Estimates for ideal, clean interfaces

| crystal | functional | work of separation per unit area [J/m2] |
|---|---|---|
| rhodium(111)/aluminum(111) | surrogate r2SCAN+rVV10 | 4.87 |